Estimates for ideal, clean interfaces

hexagonal NiSb(10-10) deposited on tetragonal Sr2TiO4(001) was studied in ML-predicted r2SCAN+rVV10 (remark: this method failed a lab check: work of separation), where its ideal work of separation equals 0.69 J m⁻².